Machine-learning estimates, not calculations

[ML-estimated DFT-HSE06] baddeleyite-type hafnium(IV) oxide, arsenic–fluorine complex (As_O–F_O): binding energy E_b (isolated defects minus complex) for Fermi level at the host's own trapped hole's level = -1.29 eV